Properties predicted by machine learning.

At the ML-r2SCAN+U level, BaLaBeFeO6 in Pc shows an estimated smallest direct gap of 1.1 eV. At the ML-r²SCAN level, Rb<sub>2</sub>Zn<sub>11</sub>S<sub>12</sub> (rubidium zinc sulfide) in P-4m2 shows an estimated smallest direct gap of 2.4 eV. At the ML-r2SCAN+rVV10 level, Ge<sub>4</sub>H<sub>12</sub>N<sub>2</sub>O<sub>13</sub>Sr<sub>2</sub> in P-1 shows an estimated smallest direct gap of 4.6 eV. According to ML-r2SCAN+U, BaCrO(BO3) in Pnma has an estimated smallest direct gap of 2.9 eV. At the ML-HSE level, Br<sub>26</sub>Rb<sub>5</sub>SbZn<sub>9</sub> in P-1 shows an estimated smallest direct gap of 4.0 eV. At the ML-r²SCAN level, Se<sub>32</sub>Si<sub>7</sub>TeZn<sub>14</sub> in Pmma shows an estimated smallest direct gap of 1.2 eV. According to ML-r2SCAN+rVV10, Li2HfSe3 in R-3 has an estimated smallest direct gap of 2.1 eV. At the ML-HSE level, C<sub>9</sub>H<sub>6</sub>F<sub>3</sub>N in P2<sub>1</sub>/c shows an estimated smallest direct gap of 4.2 eV. According to ML-HSE, AgTlTiO3 in Cmcm has an estimated smallest direct gap of 3.0 eV. At the ML-HSE level, CN<sub>4</sub>Si<sub>3</sub>Zn<sub>2</sub> in C2 shows an estimated smallest direct gap of 4.5 eV. At the ML-HSE level, BaGeI<sub>5</sub>Li in R3 shows an estimated smallest direct gap of 3.3 eV. At the ML-r²SCAN level, Y2GeO5 in P3221 shows an estimated smallest direct gap of 4.6 eV.